Machine-learning estimates, not calculations

MgTe<sub>2</sub>(100) deposited on BaTiF<sub>6</sub>(10-10); ML-estimated r²SCAN+rVV10; work of separation W<sub>sep</sub> 0.43 J/m2